CdSe (I4/m, tetragonal), neutral vacant Cd site (Va_Cd), Cd-rich conditions by ML-r2SCAN -> defect formation energy 3.05 eV
BaLiSeF (P4/nmm, tetragonal), neutral vacant Se site (Va_Se), Se-rich conditions by ML-r2SCAN -> defect formation energy 5.03 eV
ReSn₂ (Pa3̄, cubic), neutral vacant Sn site (Va_Sn), Sn-rich conditions by ML-r2SCAN+rVV10 -> defect formation energy 1.86 eV
Hg4ZnS5 (I-4m2), neutral Zn vacancy, Zn-rich by ML-r2SCAN+rVV10 -> defect formation energy 3.34 eV
CaAg₂Bi₂ (Cmcm, orthorhombic), neutral vacant Ca site (Va_Ca), Ca-rich conditions by ML-r2SCAN -> defect formation energy 2.85 eV
Ge2O(BO3)2 (C2), neutral O vacancy, O-rich by ML-r2SCAN -> defect formation energy 3.09 eV
La₈PMn₄S₃ (R3̄m, rhombohedral), neutral vacant P site (Va_P), P-rich conditions by ML-r2SCAN+rVV10 -> defect formation energy 4.22 eV
K₂Ru(SO₄)₂·6H₂O (P2₁/c, monoclinic), neutral vacant F site (Va_F), F-rich conditions by ML-r2SCAN -> defect formation energy 4.13 eV
HgAs₂Se (R3̄m, rhombohedral), neutral vacant Hg site (Va_Hg), Hg-rich conditions by ML-r2SCAN+rVV10 -> defect formation energy 0.58 eV
Zr₃Cu₄ (I4/mmm, tetragonal), neutral vacant Cu site (Va_Cu), Cu-rich conditions by ML-r2SCAN -> defect formation energy 1.15 eV
La2HgO4 (Pnma), neutral O vacancy, O-rich by ML-r2SCAN -> defect formation energy 2.66 eV
ScVO4 (Cmcm), neutral O vacancy, O-rich by ML-r2SCAN+U -> defect formation energy 5.09 eV